Compound	Functional	Remark	n-type barrier height [eV]
single-layer PdS2 contacted by ZrN (100)	ML-r2SCAN+rVV10 with HSE06 band edges	this method failed a lab check	0.86
single-layer SnSe2 contacted by Al (111)	ML-r2SCAN+rVV10 with HSE06 band edges	this method failed a lab check	0.43